crystal; space group; system; functional; formation enthalpy [eV]
tetragonal Y4NbRh5; P4/mmm; neutral Nb-site vacancy (V_Nb), Nb-rich limit; ML-r²SCAN; 1.12
Y2W2O9; Pbcn; neutral W vacancy, W-rich; ML-r²SCAN; 13.96
orthorhombic NaB3CN2; Cmcm; neutral N-site vacancy (V_N), N-rich limit; ML-r²SCAN; 6.72
hexagonal Sc2CoAs; P63; neutral As-site vacancy (V_As), As-rich limit; ML-r²SCAN; 4.04